# Learned estimates of DFT results for real and hypothetical materials (not simulated directly)

bilayer of LuAsS4
functional: ML-r2SCAN+rVV10
remark: this method failed a lab check
interlayer separation energy: 0.24 J m⁻²

bilayer of MnBi2Se4
functional: ML-r2SCAN+rVV10
remark: this method failed a lab check
interlayer separation energy: 0.30 J m⁻²

bilayer of Zn2In2Se5
functional: ML-r2SCAN+rVV10
remark: this method failed a lab check
interlayer separation energy: 0.38 J m⁻²

bilayer of NbCl2Te3
functional: ML-r2SCAN+rVV10
remark: this method failed a lab check
interlayer separation energy: 0.27 J m⁻²

bilayer of Ni(SLi)2
functional: ML-r2SCAN+rVV10
remark: this method failed a lab check
interlayer separation energy: 0.33 J m⁻²

bilayer CdGa4N2H4Cl2
functional: ML-r2SCAN+rVV10
remark: this method failed a lab check
interlayer separation energy: 0.30 J m⁻²

bilayer of Lu2Se3
functional: ML-r2SCAN+rVV10
remark: this method failed a lab check
interlayer separation energy: 0.29 J m⁻²

bilayer of MnBr2
functional: ML-r2SCAN+rVV10
remark: this method failed a lab check
interlayer separation energy: 0.20 J m⁻²